crystal, functional, remark, formation energy [eV/atom]
amorphous lanthanum boron hafnium oxide (La0.65B0.3Hf0.05O1.525), ML-r2SCAN+rVV10, a learned potential made the glass, -3.49
amorphous Zr80Bi20 oxynitride with 46% N, ML-r2SCAN+rVV10, a learned potential made the glass, -2.38
"a-Se-Sb-Sn-As (30 at.% Sb, 20 at.% Sn and 19 at.% As, balance Se)", ML-r2SCAN+rVV10, a learned potential made the glass, -0.08
amorphous Zn36In24As22Ge18 oxide, ML-r2SCAN+rVV10, a learned potential made the glass, -1.72
a-Hf-Sc-La-O (cation ratio Hf:Sc:La = 86:10:4), ML-r2SCAN+rVV10, a learned potential made the glass, -3.76
amorphous Al86Bi14 oxide, ML-r2SCAN+rVV10, a learned potential made the glass, -2.97
"Co-P metallic glass (8 at.% P, balance Co)", ML-r2SCAN meta-GGA, a learned potential made the glass, 0.03
amorphous zirconium titanium barium oxide (Zr0.73Ti0.2Ba0.07O1.93), ML-r2SCAN+rVV10, a learned potential made the glass, -3.60